Output of a DFT surrogate for real and hypothetical materials (not calculations):

| formula | symmetry | functional | average effective mass of holes [mₑ] |
|---|---|---|---|
| Sr2PbS3 | P-3m1 | ML-r2SCAN+rVV10, averaged at 300 K | 0.80 |